Surrogate-model predictions

compound & space group & system & method & result \\
\hline
β-Ga2O3 & - & Ga-site W with an adjacent Ga vacancy [-2] & ML-r2SCAN & migration barrier 2.79 eV \\
GeO2 & P42/mnm & vanadium migration by the interstitial mechanism, rutile, charge +2 & ML-HSE06 & migration barrier 1.17 eV \\
zinc-blende ZnTe & - & interstitial Nb atom in charge state +2 & surrogate r2SCAN & kinetic barrier to long-range diffusion 1.42 eV \\
GaN & P63mc & Zn migration by the interstitial mechanism, wurtzite, charge 0 & ML-r2SCAN & migration energy 0.73 eV \\
wurtzite AlN & - & Ta substituting Al and migrating via a Al vacancy, q = -1 & ML-estimated HSE06 & activation energy for migration 2.95 eV \\
Y2O3 & Ia-3 & migration of interstitial Hf, bixbyite, charge +4 & ML-estimated r2SCAN & rate-limiting migration barrier 2.04 eV \\
InP & - & W on the In site paired with a In vacancy in the 0 charge state, zinc-blende & ML-estimated r2SCAN & rate-limiting migration barrier 2.16 eV \\
C & - & Br on C moving with a neighbouring V_C carrying total charge +1, diamond-cubic & ML-estimated r2SCAN & migration energy 8.71 eV \\
SiC & P63mc & vacancy-mediated N_C (V_C partner) in the +3 charge state, 4H & estimated HSE06 & kinetic barrier to long-range diffusion 4.56 eV \\
WS2 & P63/mmc & Hf(i) with charge +4, bulk 2H & estimated r2SCAN & diffusion barrier 1.45 eV \\
TiC & Fm-3m & Ru_Ti–V_Ti complex, rock-salt & ML-estimated r2SCAN & kinetic barrier to long-range diffusion 5.1 eV \\
GaSb & - & Be interstitial in charge state 0, zinc-blende & surrogate r2SCAN & rate-limiting migration barrier 0.68 eV \\